ML-r²SCAN on a learned potential's paths predicts that Mg vacancy hopping in magnesium metavanadate (C2/m) (ion charge: 2, path: the easiest) has an activation barrier for hopping of 1.0 eV.
ML-DFT (r2SCAN) gives the Ba₆Al₇Si₆Ag₉Ge₆(112̄0) surface (P3m1) a DFT-r2SCAN OH adsorption energy of -1.8 eV.
ML-r²SCAN+rVV10 gives bilayer InSeBr (remark: this method failed a lab check) a reversible work of separation per unit interface area of 0.20 J/m^2.
ML-DFT (r2SCAN) gives gallium phosphide (110) covered by erbium antimonide an interface energy of 0.5 J/m^2.
ML-hybrid DFT (HSE06) predicts that a H interstitial defect in CuSrSeF (P4/nmm) (remark: further charges may be stable) has a (1+/0) level relative to the valence band maximum of 0.9 eV.
ML-hybrid DFT (HSE06) predicts that Rb2HfMo3O12 (C2/c) has a predicted E_g of 4.9 eV.
ML-r²SCAN+rVV10 gives Ti(0001) on Pd2Si(0001) (Fe2P structure) (remark: this method failed a lab check) an interfacial cleavage energy of 4.1 J/m^2.
ML-DFT (r2SCAN) gives HfGa6FeNi9Ge5 (Pbam) an E_form of -0.3 eV/atom.
ML-DFT (r2SCAN) predicts that ScRh3 on AlGaN2(000-1) has an interface energy of 0.9 J/m^2.
ML-r²SCAN with HSE06 band edges predicts that a substitutional Zr impurity at the Ac site in AcLi₃N₂ (Ia3̄) (in the growth that favours it most) (remark: further charges may be stable) has an E_form (E_F at midgap) of 0.1 eV.
ML-hybrid DFT (HSE06) predicts that Zn₂Zr₃MgF₁₈ (Fm3̄m) has an electronic contribution to the dielectric constant of 2.1.
an ML model of a learned potential predicts that amorphous As–Te (29 at.% As and 71 at.% Te) has a specific mass of 5.6 g/cm3.
ML-DFT (r2SCAN) gives Tl₃PdBa (I4mm) a B_0 of 44 GPa.
ML-HSE06+SOC gives the junction between InGaAs (In fraction 0.125) and Si₀.₇₈₁₂₅Ge₀.₁₈₇₅Sn₀.₀₃₁₂₅ grown on GaAs(001) (remark: this method failed a lab check) a valence band discontinuity ΔE_v (positive if higher in In₀.₁₂₅Ga₀.₈₇₅As) of 0.0 eV.
ML-hybrid DFT (HSE06) predicts that an O-on-N antisite in Zn₂BO₂N (Cmc2₁) (remark: further charges may be stable) has a (1+/0) level relative to the valence band maximum of 3.7 eV.
ML-r²SCAN+rVV10 gives amorphous Hf-Si-Al-O-N (cation ratio Hf:Si:Al = 74:19:7, N/(N+O) = 0.35) (remark: a learned potential made the glass) a formation energy per atom of -2.8 eV/atom.